| crystal | symmetry | case | functional | remark | result |
|---|---|---|---|---|---|
| orthorhombic ZnAlPS | #31 | zinc-on-aluminum antisite (ZnAl) | ML-DD-RSH-CAM | further charges may be stable | transition level above valence band (+1/0) 0.23 eV |
| SrTeO4 | I41/a | - | ML-r²SCAN | - | static permittivity 9.1 |
| Co2Si/O-terminated diamond (110) | - | - | ML-r2SCAN with HSE06 band edges | this method failed a lab check | electron barrier 3.60 eV |
| rhombohedral Cu6Zn3As4Se12 | #146 | substitutional aluminum impurity at the zinc site (AlZn), at the defect's most favorable μ limit | ML-r2SCAN with HSE06 band edges | further charges may be stable | formation energy with Fermi level in mid gap 0.73 eV |
| trigonal Te | #152 | hydrogen in an interstitial position (H_i) | ML-HSE06 | further charges may be stable | transition level above valence band (+1/0) 0.55 eV |
| hexagonal La5Sn3 | #193 | - | ML-r2SCAN+rVV10 | - | energy of formation -0.84 eV/atom |
| chalcopyrite ZnSiN2 | - | diffusion of interstitial zinc, ion charge: 2, path: the easiest | ML-r2SCAN on a learned potential's paths | - | migration barrier 0.46 eV |
| C8H10Br2Cl4N6O2Pd | P-1 | (010) surface | ML-r2SCAN+rVV10 | - | ionization energy 6.39 eV |
| tetragonal Y2Co5Al9 | #139 | - | ML-r²SCAN | - | energy of formation -0.50 eV/atom |
| amorphous Sb17Ge19As5Se59 | - | - | an ML model of a learned potential | - | density 4.60 g/cm³ |
| glassy Ge36P6Se18Te40 | - | - | ML-r2SCAN+rVV10 | a learned potential made the glass | formation energy 0.01 eV/atom |
| hexagonal Gd2Cr3O8 | #186 | neutral vacant chromium site (VCr), Cr-rich | ML-r2SCAN+U | - | defect formation energy 5.81 eV |